Properties predicted by machine learning for materials that may not exist (not calculations)

We ran ML-r²SCAN on Al$_3$Zr deposited on a-HfO$_2$ (remark: a learned potential made the glass; this method failed a lab check) and found that its effective work function is 3.49 eV.
We ran ML-PBEsol on Ba$_4$IrGd$_{12}$ in Im$\bar{3}$m and found that its shear modulus is 14.8 GPa.
We ran ML-r²SCAN on La$_6$FeAg$_2$ in P2$_1$/c and found that its energy of formation is -0.04 eV per atom.
We ran ML-r²SCAN on the (100) surface of Ca5Mg4V6O24 in I4122 and found that its ionization potential is 6.64 eV.
When a (10$\bar{1}$0)-oriented PtCu$_6$ surface in R$\bar{3}$ is calculated with ML-r²SCAN, the work function is 4.70 eV.
We ran ML-r2SCAN+rVV10 with HSE06 band edges on PbTiO$_3$(210) [P4mm] on a Te(10$\bar{1}$0) [P3$_1$21] substrate and found that its valence offset (film less substrate) is -1.14 eV.
We ran ML-r2SCAN+U on SrCr$_3$AsP$_3$O$_{14}$ in P$\bar{1}$ and found that its mean electron mass is 5.7 electron masses.
When Ca$_4$Nb$_6$O$_{19}$ in I23 is calculated with ML-r²SCAN, the electronic permittivity by r2SCAN is 4.46.
When Ru(0001) in contact with FeSi-type RhSi(001) is calculated with ML-r2SCAN+rVV10 (remark: this method failed a lab check), the work of separation is 4.15 J/m².
When Pb(001) on CaF2(110) (fluorite structure) is calculated with ML-r2SCAN+rVV10 (remark: this method failed a lab check), the work of separation is 0.30 J/m².
We ran ML-r2SCAN+rVV10 on Ir(111) in contact with Ti-terminated 312 MAX-type Ti$_3$SiC$_2$(0001) (remark: this method failed a lab check) and found that its work of separation is 6.27 J/m².
When Ba$_5$CaMg$_6$Zn$_2$Pb$_3$ in P4/mmm is calculated with ML-r²SCAN, the energy of formation is -0.34 eV per atom.
We ran ML-r2SCAN+rVV10 on Mo$_5$O$_{14}$H$_2$ in Cm and found that its shear modulus is 46.6 GPa.
When a neutral Ga-site vacancy in Sc$_5$Ga$_2$Al in I4/mcm (Ga-rich) is calculated with ML-r²SCAN, the defect formation energy is 2.59 eV.
We ran ML-r2SCAN+rVV10 with HSE06 band edges on U substituting for Y in Y$_2$Se$_3$ in Fddd (in the growth that favours it most) (remark: further charges may be stable) and found that its formation energy with Fermi level in mid gap is 0.33 eV.
When a (311)-oriented CaMg$_4$Cu surface in Pmma is calculated with ML-r²SCAN, the work function is 3.44 eV.